MnZr/amorphous ZrO<sub>2</sub> interface | ML-r2SCAN meta-GGA (remark: a learned potential made the glass; this method failed a lab check) | effective metal work function: 3.70 eV
CoPt on amorphous ZrO2 | ML-r2SCAN meta-GGA (remark: a learned potential made the glass; this method failed a lab check) | effective metal work function: 4.82 eV